Estimates, from a fitted model

# ML-estimated band gap energy [eV]; ML-estimated bulk modulus [GPa]
cubic AgBiCl4 (silver bismuth chloride) (space group Fd-3m, No. 227) is 2.9, 33
PdS0.1Se1.9 is 0.62, 42
Ag1.44Cu0.56Al2Se3S is 2.7, 64
GePtSe4 is 1.1, 39
Sm2BaIrO6 (samarium barium iridium oxide) is 0.67, 140
Rb3Li0.5Na0.5Mo2O8 is 4.5, 29
FePrS6Sn2 is 0.74, 56
cubic Sn0.77Ca0.23Se (tin calcium selenide) (space group Fm-3m, No. 225) is 0.65, 51